# Values estimated by a neural network (not calculations)

Compound & Symmetry & Theory & Remark & Result \\
\hline
lithium selenide & No. 164 & ML-optB86b-vdW & - & estimated bandgap 2.88 eV \\
aluminum-lithium-titanium glass (71 at.% Al, 15 at.% Li and 14 at.% Ti) & - & ML-DFT (r2SCAN) & a learned potential made the glass; the modulus is about 15% above a fully relaxed glass's & Young's modulus 90 GPa \\
Al0.75Ga0.25As/In0.375Al0.3125Ga0.3125As on GaAs(001) & - & ML-HSE06 + spin-orbit coupling & this method failed a lab check & conduction band discontinuity ΔE$_{c}$ (positive if higher in In$_{0.375}$Al$_{0.3125}$Ga$_{0.3125}$As) -0.27 eV \\
β-Al$_{0.5}$In$_{0.25}$Ga$_{1.25}$O$_{3}$/β-Al$_{0.75}$Ga$_{1.25}$O$_{3}$, strained to β-Al$_{0.5}$Ga$_{1.5}$O$_{3}$ ($\bar{2}$01) & - & an ML model of a dielectric-dependent hybrid + spin-orbit coupling & this method failed a lab check & conduction band discontinuity ΔE$_{c}$ (positive if higher in β-Al$_{0.75}$Ga$_{1.25}$O$_{3}$) 0.35 eV \\